A fitted model's guesses (not first-principles results)

With ML-DFT-r2SCAN, we obtain for amorphous SiO2/HfO2 with an oxide layer of 50% Na and 50% Mg (remark: a learned potential made the glass; this method failed a lab check; the HfO2 is largely crystalline) a threshold shift of -1.061 V. With ML-r2SCAN+rVV10, we obtain for PtRaCl5 (P212121) a predicted band gap of 0.78 eV. Calculations on a-Ba82Ta18 with ML-DFT-r2SCAN (remark: a learned potential made the glass) yield a formation energy of 0.06 eV/atom. With ML-DFT-r2SCAN, we obtain for amorphous Ti65Ca35 oxynitride with 35% N (remark: a learned potential made the glass) a static dielectric constant of 23.8. Calculations on Na2LiN3I6 (P42/m) with ML-DFT-r2SCAN (remark: without LO-TO splitting) yield a top optical phonon of 1315 cm⁻¹. Calculations on the (112) SnBa3Te5 surface (I4/mcm) with ML-r2SCAN+rVV10 yield a surface energy of 0.45 J/m². With ML-DFT-r2SCAN, we obtain for Sr3Cu2SbPbF9 (P21) a hole mass of 2.51 m_e. Calculations on Nb2SnCoO8 (C2/m) with ML-r2SCAN+U yield an energy of formation of -2.41 eV per atom. Calculations on the dilute limit of Ba doping in Au with ML-DFT-r2SCAN yield a heat of solution from its element of -0.27 eV. Calculations on the cubic SrCl2 (110)/tetragonal Ga2AsP (001) [zincblende (100)] interface with ML-r2SCAN+rVV10 with HSE06 band edges yield a valence offset (film less substrate) of -3.56 eV. Calculations on Pd3P on c-BN(110) with ML-DFT-r2SCAN yield an interface energy of 3.70 J/m². With ML-DFT-r2SCAN, we obtain for amorphous Al91Te9 oxide (remark: a learned potential made the glass) a static dielectric constant of 9.3. Calculations on a single Cl ↔ S site swap in Sm2SCl4 (C2/c) (charge: 0) with ML-DFT-r2SCAN yield an energy to exchange two nearby atoms of 0.73 eV. With ML-r2SCAN+rVV10, we obtain for hexagonal K3P (10-10) deposited on cubic NbC (100) (remark: this method failed a lab check) a work of separation of 0.52 J/m². With ML-DFT-r2SCAN, we obtain for Lu6HO12 (R-3) a shear modulus of 64 GPa. With ML-DFT-r2SCAN, we obtain for Ir8Na9O24 (P-1) a predicted band gap of 0.00 eV. With ML-r2SCAN with HSE06's shift, we obtain for non-crystalline Si0.44Y0.31Al0.25O1.72 (remark: a learned potential made the glass; this method failed a lab check) a predicted Tauc gap of 6.37 eV. With ML-DFT-r2SCAN, we obtain for ZnBe4Mn5 (P4/mmm) a predicted band gap of 0.00 eV. With ML-DD-RSH-CAM, we obtain for the Ca_{Sc} defect in AlScCa2Se5 (Cmc21) (remark: further charges may be stable) a transition level above valence band (0/-1) of 0.35 eV. Calculations on a-Hf–Al–Ba–O (17.5 at.% Hf, 16 at.% Al, 3.7 at.% Ba and 62.8 at.% O) with ML-r2SCAN+rVV10 (remark: a learned potential made the glass) yield a Young's modulus of 127 GPa. With ML-r2SCAN with HSE06 band edges, we obtain for the C_{As} defect in MgGeAs2 (I-42d) (remark: further charges may be stable) a transition level above valence band (0/-1) of 0.02 eV. Calculations on amorphous Ti58Y42 with ML-DFT-r2SCAN (remark: a learned potential made the glass) yield a formation energy of 0.22 eV/atom. Calculations on non-crystalline Ge18Nb5S24Te53 with ML-r2SCAN with HSE06's shift (remark: a learned potential made the glass; this method failed a lab check) yield a predicted Tauc gap of 0.77 eV. Calculations on Br on S's site in InSiS3 (C2/m) (in the growth that favours it most) with ML-r2SCAN+rVV10 with HSE06 band edges (remark: further charges may be stable) yield a formation energy with Fermi level in mid gap of 0.54 eV. Calculations on TaSc2LiO6 (R3) with ML-r2SCAN, quasi-harmonic to first order yield a mean linear thermal expansion at 300 K by r2SCAN of 9.4 10⁻⁶/K. With ML-DFT-HSE06, we obtain for WTa2Al3La4Ba2O18 (P-3) a predicted band gap of 0.79 eV. Calculations on BiCu2MoO8 (Cmmm) with ML-DFT-r2SCAN yield a bulk modulus of 166 GPa. Calculations on the (001) Zn7NbMn7Sc2 surface (P1) with ML-DFT-r2SCAN yield a surface energy of 1.53 J/m². Calculations on the (110) anti-bixbyite Mg3N2 surface with ML-DFT-r2SCAN yield an ionization potential of 3.96 eV. With ML-HSE06 with spin–orbit coupling, we obtain for Si0.1875Ge0.8125/Sn on AlAs0.5P0.5(110) (remark: this method failed a lab check) an electron barrier from the first layer into the second of -0.35 eV. With ML-DFT-r2SCAN, we obtain for the (11-2) surface of Mn5PdS8 (C2/m) a work function of 5.37 eV. With ML-HSE06 with spin–orbit coupling, we obtain for the interface of AlxGa1−xAs (x = 0.9375) with AlP, coherently strained to (001)-oriented GaAs (remark: this method failed a lab check) an electron barrier from the first layer into the second of -0.48 eV.